formula, symmetry, system, functional, remark, result
RuNiCr₁₆V₇Al₇, #225, -, ML-r2SCAN, -, spin polarisation at Fermi level -50 %
RbLaSeTe, R3m, -, ML-r2SCAN+rVV10, -, electron mass (along c) 0.7 m_e
Zn3(PO4)2, C2/c, -, ML-r2SCAN shifted to the HSE06 gap, -, birefringence at long wavelengths 0.022
AlInO₃, #148, "antisite Al on the In sublattice (AlIn), under the most favorable growth conditions for the defect", ML-r2SCAN with HSE06 band edges, further charges may be stable, formation energy with Fermi level at valence band top (charge +1) -0.2 eV
Th₆Rb₃OBr₁₇, #15, -, ML-r2SCAN+SOC, -, conduction spin splitting coefficient α 0.000 eV Å
"B2 ErMg(110) covered by orthorhombic SrRuO₃(100), lattice match 3", -, -, ML-r2SCAN+rVV10, -, contact potential 1.0 eV
AlBaKH₆, #62, -, ML-r2SCAN, -, electron mass (along c) 0.7 m_e
ReMnLiO₄, #15, -, ML-r2SCAN+U shifted to the HSE06 gap, -, onset of direct absorption at 10 per μm 2.2 eV
C9H10AgNO2, P21, -, ML-r2SCAN, -, largest harvesting figure 0.4 GPa
CoKO₄, #12, -, ML-r2SCAN+U, -, largest spin moment within a sphere 1.3 μB
Tl₃O, #193, -, ML-r2SCAN+rVV10, -, states at Fermi level 0.23 per eV per atom
CdBeSi₂P₄, #82, -, ML-r2SCAN, -, hole polaron mass 0.4 m_e